Machine-learning estimates, not calculations

tantalum nitride (10-11) (P-6m2)/rhombohedral antimony triiodide (10-11) by surrogate r2SCAN+rVV10 (remark: this method failed a lab check: work of separation) -> work of separation 2.4 J/m²
Cu3Au-type NbIr3(111)/tetragonal Pt3Ge(101) by surrogate r2SCAN+rVV10 -> work of separation 4.65 J/m²
aluminum(001) coating on Sn-terminated zirconium tin carbide (0001) (211 MAX structure) by surrogate r2SCAN+rVV10 (remark: this method has passed no lab check, and failed one on pairs that react) -> work of separation 2 J/m²
I4/mmm Bi2O2Se(103) on Pnma Nd2S3(101) by surrogate r2SCAN+rVV10 -> work of separation 0.79 J/m²
orthorhombic bismuth oxysulfide (011)/hexagonal zinc sulfide (10-10) by surrogate r2SCAN+rVV10 -> work of separation 0.68 J/m²
α-B6O(01-12)/cubic lanthanum nitride (100) by surrogate r2SCAN+rVV10 -> work of separation 2.42 J/m²
rhombohedral PtTe(0001)/trigonal Li2CeP2(0001) by surrogate r2SCAN+rVV10 (remark: this method failed a lab check: work of separation) -> work of separation 0.69 J/m²
NaCl-type thorium monoselenide (100)/tetragonal Ti4O5(100) by surrogate r2SCAN+rVV10 -> work of separation 1.64 J/m²